Estimates from a network trained on simulations for real and hypothetical materials (not calculations):

| crystal | theory | remark | average CN |
|---|---|---|---|
| Fe–P glass (73 at.% Fe and 27 at.% P) | ML-r²SCAN | a learned potential made the glass | 12.0 |